According to ML-HSE06, Al₂Be₃N₄ (#52) has a birefringence of 0.043.
According to ML-r²SCAN, Cu₂MnO₆Pt (#146) has a zero point energy of 68.0 meV/atom.
At the ML-r²SCAN+rVV10 shifted to the HSE06 gap level, PbGd2I2 (P-3m1) shows an efficiency of an ideal solar cell 0.5 μm thick by direct absorption of 5.6 %.
At the ML-r²SCAN+rVV10 level, NSbSrY₂ (#123) shows a highest plasma frequency of 4.33 eV.
According to ML-r²SCAN, AlCuInSiZn (#147) has a reflectance (550 nm) of 70.6 %.
According to ML-r²SCAN, AlInLaY (#216) has a daylight through a 10 nm film of 18.1 %.
According to ML-r²SCAN+U+rVV10 shifted to the HSE06 gap, Hg3SeI3Br4 (P1) has an onset of direct absorption at 1 per μm of 2.38 eV.
According to ML-DD-RSH-CAM, the aluminum self-interstitial in aluminium chloride (AlCl₃) (#167) (remark: further charges may be stable) has a transition level below conduction band (0/-1) of 1.84 eV.
According to ML-r²SCAN, NiPSm (#194) has a universal anisotropy index of 0.157.
According to ML-r²SCAN, Fe56Co3Ir4Os (P3) has a states at Fermi level of 0.62 per eV per atom.
At the ML-r²SCAN level, Dy₂O₄Se (#62) shows a highest polar longitudinal frequency of 752 cm-1.
According to ML-r²SCAN, NiPtSrY₈Zr₂ (#38) has an interband ε2 (2 eV) of 17.6.
At the ML-r²SCAN level, AlMgY (#74) shows a reflectance (550 nm) of 55.6 %.
At the ML-r²SCAN+rVV10 level, PaBiSb3S9 (C2221) shows a mean sound speed of 2.02 km/s.
At the ML-r²SCAN with HSE06's shift level, amorphous Si68Sr32 oxide (remark: a learned potential made the glass; this method failed a lab check) shows a refractive index at 633 nm of 1.579.
At the ML-r²SCAN+rVV10 and r²SCAN level, Hg2MgS3 (Cmc21) shows a hole polaron mass of 1.29 m_e.